Predictions of a model fitted to DFT for known or invented materials (not simulated directly).

ML-r²SCAN+rVV10 with HSE06 band edges gives the YF3 (001) (β-YF3 type)/Ir (111) interface an electron barrier of 5.1 eV.